Crystal  Functional  Remark  DC dielectric constant
amorphous Si66Al29Hf5 oxynitride with 34% N  ML-DFT (r2SCAN)  a learned potential made the glass  7.3
amorphous Sn17.1Nb10.1Hf4.4O68.4  ML-DFT (r2SCAN)  a learned potential made the glass  17
amorphous Ge24.1Ga8.3Zn3.6O64.1  ML-DFT (r2SCAN)  a learned potential made the glass  8
amorphous S7In10Te83  ML-DFT (r2SCAN)  a learned potential made the glass  36